Calculated results with some random noise added

* ZrO2 (No. 137), interstitial aluminum (Al_i) diffusion, tetragonal, +3 charge state: approximate r2SCAN meta-GGA (remark: 1 of the search's elastic bands or relaxations gave no result, which could hide a lower path; The r2SCAN search in 96 sites also met a path whose top is at only about 2.1 eV) (0 0 1) in-plane migration barrier 3.24 eV
* SiGe (No. 216), interstitial nickel (Ni_i) diffusion, ordered zinc-blende, neutral: approximate HSE06 hybrid DFT migration barrier in all three dimensions 0.36 eV
* La2O3 (No. 164), interstitial indium (In_i) diffusion, hexagonal, +3 charge state: approximate HSE06 hybrid DFT (remark: The lowest form's or the saddle's largest moves, in the smaller cell and then in HSE06, add up to over 0.8 Å, so HSE06's value is less sure) (0 0 1) in-plane migration barrier 1.71 eV
* TaLiO3 (No. 161), interstitial tin (Sn_i) diffusion, rhombohedral, +4 charge state: approximate HSE06 hybrid DFT (remark: In r2SCAN the search met a form with two or more host atoms on other elements' sites, 2.0 eV under the path's top) migration barrier in all three dimensions 4.06 eV
* InP, interstitial manganese (Mn_i) diffusion, +2 charge state, unpaired electrons: 5: approximate r2SCAN meta-GGA migration barrier in all three dimensions 0.85 eV
* ZnS (F-43m), Al migration by the interstitial mechanism, zinc-blende, charge +3: approximate HSE06 hybrid DFT (remark: In r2SCAN a form with the displaced host atom further from the guest, or the host further rearranged, lies up to 0.3 eV below the lowest compact form) migration barrier in all three dimensions 1.98 eV
* GeO2 (No. 136), interstitial manganese (Mn_i) diffusion, rutile, +1 charge state, unpaired electrons: 4: approximate r2SCAN meta-GGA (remark: At the lowest form or the saddle a carrier is only weakly bound, and spreads over much of the supercell) [0 0 1] migration barrier 0.94 eV
* TiO2 (No. 136), interstitial iron (Fe_i) diffusion, rutile, +3 charge state, unpaired electrons: 3: approximate r2SCAN meta-GGA (remark: The test that the top is a first-order saddle didn't settle; If the spin changes on the way, to 5 unpaired electrons, the barrier in r2SCAN could be as low as 0.20 eV; In HSE06 the form with 5 unpaired electrons is 0.30 eV lower, and its own barrier is 0.24 eV) [0 0 1] migration barrier 0.84 eV
* SiO2 (No. 154), interstitial iron (Fe_i) diffusion, α-quartz, +2 charge state, unpaired electrons: 4: approximate HSE06 hybrid DFT [0 0 1] migration barrier 0.3 eV
* AlAs (F-43m), Ge migration by the interstitial mechanism, zinc-blende, charge +2: approximate r2SCAN meta-GGA migration barrier in all three dimensions 1.77 eV
* HfO2 (No. 29), interstitial nickel (Ni_i) diffusion, polar orthorhombic, neutral: approximate r2SCAN meta-GGA [0 0 1] migration barrier 0.84 eV
* Si, vacancy-mediated oxygen diffusion on the silicon sublattice, -1 charge state, unpaired electrons: 1: approximate HSE06 hybrid DFT (remark: The program warned of excitonic_instability at the lowest form or on the highest hop, so an electronic state may not be the lowest; In HSE06 the form with 3 unpaired electrons is 0.09 eV lower, and its own barrier is 2.28 eV) migration barrier in all three dimensions 1.73 eV
* BAs (No. 216), interstitial nickel (Ni_i) diffusion, zinc-blende, neutral: approximate HSE06 hybrid DFT migration barrier in all three dimensions 0.98 eV
* CaF2 (Fm-3m), Si migration by the interstitial mechanism, fluorite-type, charge +4: approximate r2SCAN meta-GGA (remark: 8 of the search's elastic bands or relaxations gave no result, which could hide a lower path; r2SCAN's barrier changed by -0.53 eV from the smaller supercell to the larger, so it may not be converged in the cell's size; Not every hop of the path was converged in the final supercell; The lowest form's or the saddle's largest moves, in the smaller cell and then in HSE06, add up to over 0.8 Å, so HSE06's value is less sure) migration barrier in all three dimensions 1.71 eV
* AlLaO3 (No. 167), interstitial germanium (Ge_i) diffusion, rhombohedral, +4 charge state: approximate r2SCAN meta-GGA [1 2 -1] migration barrier 1.17 eV
* TiSrO3 (No. 140), interstitial chlorine (Cl_i) diffusion, tetragonal, -1 charge state: approximate r2SCAN meta-GGA migration barrier in all three dimensions 2.01 eV
* TiN (Fm-3m), C migration by the interstitial mechanism, rock-salt: approximate r2SCAN meta-GGA migration barrier in all three dimensions 2 eV
* Si2N2O (No. 36), interstitial helium (He_i) diffusion, orthorhombic, neutral: approximate r2SCAN meta-GGA [0 0 1] migration barrier 0.27 eV
* In2O3 (No. 206), interstitial sulfur (S_i) diffusion, bixbyite, +2 charge state: approximate HSE06 hybrid DFT migration barrier in all three dimensions 2.11 eV
* WSe2 (No. 194), vacancy-mediated nitrogen diffusion on the selenium sublattice, bulk 2H, +1 charge state: approximate r2SCAN meta-GGA (0 0 1) in-plane migration barrier 3.56 eV
* GaInAs2 (No. 115), interstitial lithium (Li_i) diffusion, ordered zinc-blende, +1 charge state: approximate r2SCAN meta-GGA (0 0 1) in-plane migration barrier 0.73 eV
* Ru, vacancy-mediated manganese diffusion on the ruthenium sublattice: approximate r2SCAN meta-GGA migration barrier in all three dimensions 2.55 eV
* Nb, vacancy-mediated cobalt diffusion on the niobium sublattice: approximate r2SCAN meta-GGA migration barrier in all three dimensions 1.8 eV
* GaN, interstitial titanium (Ti_i) diffusion, +2 charge state, unpaired electrons: 2: approximate r2SCAN meta-GGA (remark: If the spin changes on the way, to 0 unpaired electrons, the barrier in r2SCAN could be as low as 1.26 eV; If the spin changes on the way, to 0 unpaired electrons, the barrier in HSE06 could be as low as 1.52 eV) (0 0 1) in-plane migration barrier 2.04 eV
* ZrSiO4 (No. 141), interstitial hydrogen (H_i) diffusion, zircon-type, -1 charge state: approximate r2SCAN meta-GGA migration barrier in all three dimensions 0.48 eV
* Ge (Fd-3m), O migration by the vacancy mechanism, diamond-cubic, on Ge's site, paired with a vacancy of Ge, charge 0: approximate r2SCAN meta-GGA (remark: At the lowest form or the saddle a carrier is only weakly bound, and spreads over much of the supercell) migration barrier in all three dimensions 0.64 eV
* Al5Y3O12 (No. 230), vacancy-mediated sulfur diffusion on the oxygen sublattice, garnet, neutral: approximate r2SCAN meta-GGA (remark: At the highest saddle the closed shell isn't the lowest electronic state) [1 -1 -1] migration barrier 3.68 eV
* AlN, vacancy-mediated iron diffusion on the aluminum sublattice, -3 charge state, unpaired electrons: 5: approximate r2SCAN meta-GGA (0 0 1) in-plane migration barrier 2.37 eV